Estimates, from a fitted model

For each compound: ML-estimated thermal conductivity [W/(m K)]; ML-estimated formation enthalpy [eV/at.]; ML-estimated θ_D [K]; ML-estimated melting temperature T_m [K]
Y4SiGe4O16 3.80 -3.0 525 1800
Cu0.68Ag0.276Na0.024InTe2 1.52 -0.32 181 980
Nb0.42Ti0.58S2 4.31 -1.3 317 1500
Mg3Ge2P4 5.1 -0.50 401 1300
SrWO2 4.11 -2.3 377 2100
Eu0.94Ba0.06F3 [Pnma, No. 62] 2.45 -4.1 318 1300
Y0.07Gd0.93Ba2Cu3O6.1 3.45 -2.2 342 1700
BOBr 4.61 -1.7 199 450
BaMgSnO4 [Pnma, No. 62] 2.75 -2.7 411 1800
NbTe3 8.8 -0.43 187 1300
Ge2Os 6.1 -0.10 383 1600
Zn0.99Cd0.01Te 9.4 -0.60 224 1500
Ta2CrH2O7 [I4/mmm, No. 139] 1.94 -2.4 418 1500
LiY0.31Lu0.69F4 3.91 -4.0 374 1100
K0.4Cs0.6Br 0.97 -2.1 135 880
HfAu0.42Al1.58 [P6_3/mmc, No. 194] 16.2 -0.58 345 1900
Dy3Ru0.24Co2.76Sb4 2.32 -0.75 280 1700
TlNaSe2 0.69 -0.66 159 840
Rb2Al5F17 3.62 -3.8 487 1000
GeS0.4Se0.6 1.39 -0.32 236 870
Yb2Zr2S7 [Fd-3m, No. 227] 1.21 -2.0 294 1700
YbAgSeO 1.40 -1.9 220 1600
Fe3LaRu3O12 4.25 -1.8 498 1600
HoSb3 15.1 -0.63 194 1300